Surrogate-model predictions

Calculations on a film of hexagonal Ru (10-10) on tetragonal KN₃ (112) with ML-predicted r²SCAN+rVV10 (remark: this method failed a lab check: work of separation) yield a work of separation of 1 J/m2.
Calculations on a film of hexagonal Cr₂AlC (0001) on SiO₂ (101) [I-42d] with ML-predicted r²SCAN+rVV10 (remark: this method failed a lab check: work of separation) yield a work of separation of 2.66 J/m2.
With ML-predicted r²SCAN+rVV10, we obtain for a film of monoclinic NbAs₂ (20-1) on tetragonal PdHg (110) a work of separation of 1.8 J/m2.
Calculations on Pm-3m YZn(100) on F-43m LiAlGe(110) with ML-predicted r²SCAN+rVV10 (remark: this method failed a lab check: work of separation) yield a work of separation of 2.18 J/m2.
Calculations on a film of fcc Pd (111) on hexagonal LaZn₅ (0001) with ML-predicted r²SCAN+rVV10 yield a work of separation of 4.04 J/m2.
With ML-predicted r²SCAN+rVV10, we obtain for a film of hexagonal Re (10-10) on tetragonal CdGeAs₂ (110) (remark: this method failed a lab check: work of separation) a work of separation of 2.76 J/m2.
Calculations on a film of hexagonal Yb₃Si₅ (10-11) on MAX-phase Zr₂InN (10-10) with ML-predicted r²SCAN+rVV10 yield a work of separation of 1.71 J/m2.
Calculations on Pm-3n W(100) on Fm-3m PmPo(100) with ML-predicted r²SCAN+rVV10 yield a work of separation of 2.42 J/m2.
Calculations on a film of C40 NbGe₂ (10-11) on TiSi2-type RuAl₂ (101) with ML-predicted r²SCAN+rVV10 (remark: this method failed a lab check: work of separation) yield a work of separation of 2.92 J/m2.
Calculations on a film of tetragonal YB₄ (001) on scheelite-type CaZnF₄ (001) with ML-predicted r²SCAN+rVV10 (remark: this method failed a lab check: work of separation) yield a work of separation of 1.96 J/m2.
Calculations on a film of tetragonal Zr₂Si (101) on tetragonal CuInS₂ (103) with ML-predicted r²SCAN+rVV10 (remark: this method failed a lab check: work of separation) yield a work of separation of 2.84 J/m2.
With ML-predicted r²SCAN+rVV10, we obtain for Pbcn V2C(110) on Fm-3m ThN(100) a work of separation of 3.17 J/m2.
Calculations on a film of rock-salt NdSb (100) on orthorhombic Y₄C₅ (010) with ML-predicted r²SCAN+rVV10 yield a work of separation of 1.44 J/m2.
Calculations on a film of CrB-type TaB (010) on tetragonal WSi₂ (101) with ML-predicted r²SCAN+rVV10 yield a work of separation of 4.57 J/m2.
Calculations on a film of hexagonal Hf₅Si₃ (0001) on WC-type ZrTe (10-11) with ML-predicted r²SCAN+rVV10 yield a work of separation of 2.46 J/m2.
With ML-predicted r²SCAN+rVV10, we obtain for a film of rhombohedral As (0001) on hexagonal ZnO (0001)A (remark: this method failed a lab check: work of separation) a work of separation of 0.68 J/m2.
With ML-predicted r²SCAN+rVV10, we obtain for a film of tetragonal TiH₂ (101) on TiO₂ (110) [P4₂/mnm] (remark: this method failed a lab check: work of separation) a work of separation of 1.41 J/m2.
Calculations on a film of cubic Nb₃Sn (110) on hexagonal Ti (10-11) with ML-predicted r²SCAN+rVV10 yield a work of separation of 4.43 J/m2.
With ML-predicted r²SCAN+rVV10, we obtain for Fd-3m LuIr2(100) on Im-3m Nb(100) a work of separation of 5.21 J/m2.
With ML-predicted r²SCAN+rVV10, we obtain for a film of cubic LaPb₃ (100) on cubic AlP (100) (remark: this method failed a lab check: work of separation) a work of separation of 1.48 J/m2.
With ML-predicted r²SCAN+rVV10, we obtain for Fd-3m ZrMo2(100) on Fd-3m LaNi2(100) a work of separation of 4.24 J/m2.
With ML-predicted r²SCAN+rVV10, we obtain for the interface between Nb (110) and C (110) (diamond type) (remark: this method failed its lab check) a work of separation of 5.67 J/m2.
Calculations on P-4m2 Si3Ge(112) [diamond structure (110)] on P21/m ZrSe3(001) with ML-predicted r²SCAN+rVV10 yield a work of separation of 0.66 J/m2.
Calculations on the interface between Ga (010) and orthorhombic perovskite-type CaSnO₃ (001) with ML-predicted r²SCAN+rVV10 (remark: this method failed a lab check: a work of adhesion's change between two substrates) yield a work of separation of 1.52 J/m2.